Surrogate-model predictions

{"formula": "Si", "sg": "Fd-3m", "case": "diffusing Al interstitials in charge state 0, diamond-cubic", "xc": "ML-HSE06", "diffusion barrier [eV]": 1.38}
{"formula": "Ga2O3", "case": "Cd_Ga-V_Ga pair in charge state -3, β-phase", "xc": "ML-predicted r2SCAN", "migration barrier [eV]": 2.02}
{"formula": "4H-SiC", "case": "scandium on the silicon site paired with a chlorine atom at an interstitial site", "xc": "surrogate HSE06", "binding energy (positive if they attract) (Sc_Si(-1) + Cl_i(+1) → Sc_Si–Cl_i(0)) [eV]": 1.11}
{"formula": "monoclinic HfO2", "case": "lithium substituting for hafnium paired with a fluorine interstitial", "xc": "ML-estimated HSE06", "binding energy, neutral complex from neutral partners [eV]": 0.63}
{"formula": "bixbyite In2O3", "case": "Nb_In substitution next to a Fe_i interstitial", "xc": "ML-estimated HSE06", "binding energy (positive if they attract) (between neutral defects) [eV]": 0.09}
{"formula": "zinc-blende InP", "case": "complex of Ti in place of one In atom and an extra, interstitial H atom", "xc": "ML-HSE06", "pair binding energy at total charge +2 [eV]": -0.16}
{"formula": "wurtzite GaN", "case": "Li at a site normally held by Ga and N at a site normally held by Ga side by side", "xc": "ML-HSE06", "binding energy at E_F = the conduction band's bottom [eV]": 0.18}
{"formula": "GaAs", "case": "interstitial Cr atom with charge +2, zinc-blende", "xc": "ML-predicted r2SCAN", "migration barrier [eV]": 0.71}
{"formula": "Al2O3", "case": "Br(i), q = +3, corundum", "xc": "ML-estimated r2SCAN", "migration enthalpy [eV]": 2.67}
{"formula": "bulk 2H-WSe2", "case": "P on the Se sublattice and the N_Se substitutional defect side by side", "xc": "estimated HSE06", "remark": "shallow levels aren't counted", "ε(-1/-2) − E_V [eV]": 0.61}
{"formula": "rutile TiO2", "case": "sodium atom at an interstitial site beside manganese in place of one titanium atom", "xc": "surrogate HSE06", "fixed-charge binding energy (q = +3) [eV]": -0.02}
{"formula": "α-quartz SiO2", "sg": "P3221", "case": "substitutional Be on the Si sublattice paired with a V_O vacancy", "xc": "ML-predicted HSE06", "remark": "shallow levels aren't counted", "+1/0 thermodynamic level (from VBM) [eV]": 1.7}